Estimates from a network trained on simulations for materials that may not exist (not first-principles results):

Formula	Symmetry	Theory	Result
Ta2Sn2SF20	No. 60	ML-r2SCAN+rVV10	predicted bandgap energy 4.06 eV
Cs2Dy4Tl2Cu8S13	No. 2	ML-r2SCAN	hole eff. mass 2.19 m_0